Machine-learning estimates for known or invented materials:

Compound & Space group & Theory & Hole polaron mass [m_e] \\
\hline
InS & Pnnm & ML-r2SCAN+rVV10 and r2SCAN & 0.62 \\
SrSb$_{2}$Te$_{4}$ & R$\bar{3}$m & ML-r2SCAN+rVV10 and r2SCAN & 0.38 \\
AgIn3P2Te2 & P-4m2 & ML-r2SCAN+rVV10 and r2SCAN & 0.45 \\
Rb$_{2}$SrO$_{4}$ & I4$_{1}$/a & ML-r2SCAN meta-GGA & 18.0 \\
Ag$_{5}$LaBa$_{2}$Se$_{6}$ & C2/m & ML-r2SCAN meta-GGA & 0.95 \\
RuSr$_{2}$LiN$_{4}$ & P2$_{1}$/m & ML-r2SCAN meta-GGA & 4.1 \\
MoMgSr$_{2}$O$_{6}$ & Fm$\bar{3}$m & ML-r2SCAN meta-GGA & 5.4 \\
BeK$_{2}$ITe$_{4}$ & I$\bar{4}$2m & ML-r2SCAN+rVV10 and r2SCAN & 0.81 \\
Cd3Ag6Ge3Te6Se2S4 & Ima2 & ML-r2SCAN meta-GGA & 0.63 \\
SiW$_{6}$Se$_{3}$O$_{23}$ & R3m & ML-r2SCAN+rVV10 and r2SCAN & 7.5 \\
K2LiNbSe4 & Fddd & ML-r2SCAN+rVV10 and r2SCAN & 2.59 \\
TiHf$_{2}$Ca$_{3}$N$_{6}$ & C2/m & ML-r2SCAN meta-GGA & 0.55 \\
Cd$_{3}$HgTe$_{4}$ & Pmn2$_{1}$ & ML-r2SCAN+rVV10 and r2SCAN & 0.59 \\
Ho$_{3}$NdS$_{6}$ & P2$_{1}$/m & ML-r2SCAN meta-GGA & 0.99 \\
HfC2O5 & P1 & ML-r2SCAN+rVV10 and r2SCAN & 8.6 \\
P$_{2}$Te$_{2}$S & P$\bar{1}$ & ML-r2SCAN+rVV10 and r2SCAN & 0.85 \\
NbAg$_{3}$Se$_{4}$ & Pmn2$_{1}$ & ML-r2SCAN meta-GGA & 0.91 \\
Ca$_{4}$BaTe$_{5}$ & P3m1 & ML-r2SCAN+rVV10 and r2SCAN & 0.89 \\
In$_{2}$MgSe$_{4}$ & Fd$\bar{3}$m & ML-r2SCAN+rVV10 and r2SCAN & 1.60 \\
Ga$_{5}$LiSe$_{4}$S$_{4}$ & P$\bar{4}$2m & ML-r2SCAN meta-GGA & 2.13 \\
CrScNa$_{2}$S$_{4}$ & P2/m & ML-r2SCAN meta-GGA & 1.43 \\
Ag5(PO4)Te & P4/nmm & ML-r2SCAN meta-GGA & 0.91 \\
Rh$_{2}$SiSe$_{5}$ & P2/m & ML-r2SCAN+rVV10 and r2SCAN & 1.05 \\
Zn$_{3}$CdSe$_{4}$ & P6$_{3}$mc & ML-r2SCAN+rVV10 and r2SCAN & 0.92 \\
Ag$_{2}$SeS$_{4}$ & P1 & ML-r2SCAN+rVV10 and r2SCAN & 1.00 \\
Sc$_{2}$La$_{2}$CaSr$_{7}$N$_{10}$ & R3 & ML-r2SCAN meta-GGA & 3.42 \\
TaHgF$_{6}$ & C2/m & ML-r2SCAN meta-GGA & 8.2 \\
HfCoNaS$_{3}$ & P2$_{1}$/m & ML-r2SCAN+rVV10 and r2SCAN & 3.60 \\
SnBi$_{3}$Ag$_{3}$S$_{8}$ & R$\bar{3}$m & ML-r2SCAN meta-GGA & 0.40 \\
VBa$_{2}$N$_{3}$ & C2/c & ML-r2SCAN meta-GGA & 3.00 \\
NaLaS2 & R-3m & ML-r2SCAN+rVV10 and r2SCAN & 3.21 \\